Predictions of a model fitted to DFT for possibly hypothetical materials (not simulated directly).

* Ca9Mn2Zn4O14 (C2/m): ML-DD-r2SCANH with spin-orbit coupling offset of the lowest direct gap above the band gap computed with DD-r²SCANH 0.040 eV
* CuAl5Se8 (C2): ML-DD-r2SCANH with spin-orbit coupling offset of the lowest direct gap above the band gap computed with DD-r²SCANH 0.004 eV
* Ag2InGaS4 (I-42m): ML-DD-r2SCANH with spin-orbit coupling offset of the lowest direct gap above the band gap computed with DD-r²SCANH 0.003 eV
* CaNb2O(As4O13)(As2O7) (C2/m): ML-DD-r2SCANH with spin-orbit coupling offset of the lowest direct gap above the band gap computed with DD-r²SCANH 0.018 eV
* MgAs2O4 (Fmm2): ML-DD-r2SCANH with spin-orbit coupling offset of the lowest direct gap above the band gap computed with DD-r²SCANH 0.156 eV
* Ca2HgBe2Se5 (I-4m2): ML-DD-r2SCANH with spin-orbit coupling offset of the lowest direct gap above the band gap computed with DD-r²SCANH 0.006 eV
* Cu2ZnSiSe2S2 (C2/c): ML-DD-r2SCANH with spin-orbit coupling offset of the lowest direct gap above the band gap computed with DD-r²SCANH 0.003 eV
* KLaSiSe4 (P2_1): ML-DD-r2SCANH with spin-orbit coupling offset of the lowest direct gap above the band gap computed with DD-r²SCANH 0.148 eV
* SnYCuSe3 (Pnma): ML-DD-r2SCANH with spin-orbit coupling offset of the lowest direct gap above the band gap computed with DD-r²SCANH 0.163 eV
* Ca4SiSe2 (I-42d): ML-DD-r2SCANH with spin-orbit coupling offset of the lowest direct gap above the band gap computed with DD-r²SCANH 0.030 eV
* H17C22Br2N9 (C2/c): ML-DD-r2SCANH with spin-orbit coupling offset of the lowest direct gap above the band gap computed with DD-r²SCANH 0.035 eV
* AmVO4 (I4_1/a): ML-DD-r2SCANH offset of the lowest direct gap above the band gap computed with DD-r²SCANH 0.032 eV